Estimated by a model fitted to DFT

* β-Ga2O3, C at a site normally held by O as a nearest neighbour of substitutional W on the Ga site: ML-predicted HSE06 Fermi-level-dependent binding energy at mid-gap 0.01 eV
* rutile SnO2, Fe(i), q = 0: ML-predicted r2SCAN kinetic barrier to long-range diffusion 0.38 eV
* Hf0.5Zr0.5O2 in hafnia's polar orthorhombic form, with Hf and Zr in alternate (001) planes, Li_Hf-Ta_Zr complex: surrogate HSE06 binding energy (positive if they attract) (Li_Hf(-1) + Ta_Zr(+1) → Li_Hf–Ta_Zr(0)) 0.44 eV
* monoclinic HfO2 (space group P21/c), nearest-neighbor pair of interstitial N and a F_i interstitial: estimated HSE06 binding energy (positive if they attract) (F_i(-1) + N_i(-3) → F_i–N_i(-4)) -0.1 eV
* 2H-WSe2, In occupying one W site and the Si_W substitutional defect on neighbouring sites: estimated HSE06 binding energy (positive if they attract) (In_W(-2) + Si_W(-1) → In_W–Si_W(-3)) -0.45 eV
* β-Si3N4 (space group P63/m), substitutional tellurium on the nitrogen sublattice beside silver replacing a silicon atom: ML-estimated HSE06 (remark: shallow levels aren't counted) transition level above valence band (-1/-2) 2.81 eV
* C-type Sc2O3, P_Sc substitutional defect as a nearest neighbour of one H atom in an interstitial position: ML-predicted HSE06 (remark: shallow levels aren't counted) thermodynamic charge transition level (+1/-1) from the valence band 4.33 eV
* sphalerite-type CdTe, Li_Cd substitution paired with S in place of one Te atom: ML-HSE06 binding energy (positive if they attract) (Fermi level at mid-gap) 0.21 eV
* bixbyite In2O3 (space group Ia-3), vacant In site beside Ga at an In site: surrogate HSE06 binding energy (positive if they attract) (Ga_In(0) + v_In(+1) → Ga_In–v_In(+1)) 0.46 eV
* InGaZnO4 (space group P2/m), Si_In-Sr_Zn complex, an ordered alloy: estimated HSE06 binding energy (positive if they attract) (Si_In(+1) + Sr_Zn(0) → Si_In–Sr_Zn(+1)) 0.36 eV
* litharge-type SnO, Ti replacing a Sn atom next to the O vacancy: ML-HSE06 energy lowering upon pairing, Ti_Sn(0) + v_O(0) → Ti_Sn–v_O(0) -0.07 eV
* SiO2 (space group P3221), selenium migration by the vacancy mechanism, α-quartz, on O's site, paired with a vacancy of O, charge +2: surrogate r2SCAN migration barrier 3.74 eV
* Si2N2O, Pd(i) [+2], orthorhombic: ML-r2SCAN migration enthalpy 0.54 eV
* zircon-type ZrSiO4, vacancy of Si next to interstitial Li: ML-HSE06 (remark: shallow levels aren't counted) 0/-3 thermodynamic level (from VBM) 2.4 eV
* alpha-GaN, Be on Ga's site next to interstitial N: ML-estimated HSE06 (remark: shallow levels aren't counted) energy of the 0/-1 transition above the valence band top 2.65 eV
* silicon, Co atom at an interstitial site beside P on the Si site: ML-HSE06 neutral binding energy 0.24 eV
* α-quartz GeO2 (space group P3121), nearest-neighbour configuration of Li on the Ge sublattice and Ta at a site normally held by Ge: estimated HSE06 (remark: shallow levels aren't counted) location of ε(0/-1) above the valence band edge 2.68 eV
* rhombohedral LaAlO3 (space group R-3c), H at an interstitial site as a nearest neighbour of the Li interstitial: ML-HSE06 pair binding energy for a Fermi level at the conduction band's bottom 0.5 eV
* 3C-SiC, first-neighbour pair formed by K on the Si sublattice and an empty C lattice site: ML-estimated HSE06 (remark: shallow levels aren't counted) ε(0/-1) − E_V 1.38 eV
* hafnon, HfSiO4, complex of a K atom occupying a Hf site and W replacing a Si atom: surrogate HSE06 (remark: shallow levels aren't counted) -3/-4 level relative to the VBM 7 eV
* zinc-blende ZnS, complex of a hafnium atom occupying a zinc site and sodium on the zinc site: surrogate HSE06 pair binding energy at total charge 0 0.54 eV
* monoclinic ZrO2, S substituting for O and one Ge atom in place of a host Zr atom side by side: ML-estimated HSE06 binding energy with the Fermi level at the host's own trapped hole's level 1.12 eV
* diamond-cubic Ge (space group Fd-3m), Mg_Ge substitutional defect with an extra K atom between lattice sites as its nearest neighbour: ML-estimated HSE06 charge-conserving binding energy for Mg_Ge(-2) + K_i(+1) → Mg_Ge–K_i(-1) 0.73 eV
* α-Al2O3, nearest-neighbor pair of zirconium replacing an aluminum atom and substitutional sulfur on the oxygen sublattice: ML-predicted HSE06 binding energy (positive if they attract) (S_O(0) + Zr_Al(-1) + e⁻ → S_O–Zr_Al(-2)) 0.72 eV